Machine-learning estimates, not calculations

surrogate r2SCAN+rVV10 predicts that a film of Fm-3m Co2FeAl (110) on Cmcm ScGe2 (010) has a work of separation of 3.32 J/m². surrogate r2SCAN+rVV10 predicts that a film of Fm-3m ScB12 (110) on Pm-3m PrHg (110) has a work of separation of 3.04 J/m². surrogate r2SCAN+rVV10 gives the Ir (001)/LiCl (001) interface (remark: this method failed a lab check: a work of adhesion's change between two substrates) a work of separation of 0.49 J/m². surrogate r2SCAN+rVV10 gives a film of Pnma PdSi (101) on P-3m1 SrZn2P2 (0001) (remark: this method failed a lab check: work of separation) a work of separation of 1.33 J/m². surrogate r2SCAN+rVV10 gives a film of Fm-3m Rh (111) on P4_32_12 Y2Ge2O7 (001) (remark: this method failed a lab check: work of separation) a work of separation of 1.13 J/m². surrogate r2SCAN+rVV10 gives a film of Pnma Cs2S (001) on I4/mmm Cs2HgO2 (001) a work of separation of 0.3 J/m². surrogate r2SCAN+rVV10 gives a film of I4_1/amd Mo2N (100) on I4/mcm Fe2B (101) a work of separation of 3.77 J/m². surrogate r2SCAN+rVV10 gives a film of Pm-3m SrHg (110) on Pnma SnS (100) (remark: this method failed a lab check: work of separation) a work of separation of 0.91 J/m². surrogate r2SCAN+rVV10 gives a film of I4/mmm TaNi2 (001) on P-62m TaN (10-10) a work of separation of 3.92 J/m². surrogate r2SCAN+rVV10 gives the Ce (111)/NaF (110) interface (remark: this method failed a lab check: a work of adhesion's change between two substrates) a work of separation of 0.88 J/m². surrogate r2SCAN+rVV10 gives a film of Pa-3 ZnSe2 (100) on P2_13 FeSi (100) a work of separation of 1.95 J/m². surrogate r2SCAN+rVV10 predicts that the Rh (001)/Nb2C (01−11) interface (remark: this method has passed no lab check, and failed one on pairs that react) has a work of separation of 4.9 J/m². surrogate r2SCAN+rVV10 gives Pnma NaMgF3(010) on Cmc21 Bi2GeO5(100) a work of separation of 1.18 J/m². surrogate r2SCAN+rVV10 gives a film of Fm-3m VN (100) on I-42d AgAlTe2 (110) (remark: this method failed a lab check: work of separation) a work of separation of 0.76 J/m². surrogate r2SCAN+rVV10 predicts that a film of P6/mmm YSi2 (10-10) on P4/mmm CoPt (001) has a work of separation of 4.03 J/m². surrogate r2SCAN+rVV10 predicts that a film of Fm-3m Pd (100) on I4/mmm MoSi2 (001) has a work of separation of 4.84 J/m². surrogate r2SCAN+rVV10 predicts that a film of Fd-3m LaRh2 (111) on Pn-3m SiC2N4 (100) (remark: this method failed a lab check: work of separation) has a work of separation of 1.12 J/m². surrogate r2SCAN+rVV10 gives a film of Pm-3m VIr3 (100) on Fm-3m Ag (110) a work of separation of 3.24 J/m². surrogate r2SCAN+rVV10 gives a film of P4/mmm FePt (100) on Pm-3m Ti3AlC (100) a work of separation of 4.25 J/m². surrogate r2SCAN+rVV10 gives a film of Fd-3m SrPd2 (110) on R3c BiFeO3 (11-20) (remark: this method failed a lab check: work of separation) a work of separation of 2.33 J/m². surrogate r2SCAN+rVV10 predicts that a film of P6_3/mcm Hf5Ge3 (10-11) on Pm-3m MgAg (110) has a work of separation of 2.22 J/m². surrogate r2SCAN+rVV10 gives a film of P6_3/mmc Nb4AlC3 (0001) on I-42d AgGaSe2 (101) (remark: this method failed a lab check: work of separation) a work of separation of 2.51 J/m². surrogate r2SCAN+rVV10 gives P63/mmc Sr(10-11) on R-3m Th3N4(0001) (remark: this method failed a lab check: work of separation) a work of separation of 1.02 J/m². surrogate r2SCAN+rVV10 gives R-3m PdCoO2(01-12) on I4/mcm Zr2Ni(211) a work of separation of 4.45 J/m².